# A fitted model's guesses for real and hypothetical materials (not simulated directly)

crystal  symmetry  theory  estimated band-gap energy [eV]
Cu$_{3}$BeMg$_{7}$F$_{22}$  P2/c, #13  ML-r2SCAN meta-GGA  1.53
Ba2GaV11O22  Amm2  ML-r2SCAN+U  0.37
Nb3PN  Cmcm  ML-r2SCAN meta-GGA  0.00
Bi2Zn2Sb4Te4Se2S5  P-3m1  ML-r2SCAN+rVV10  0.52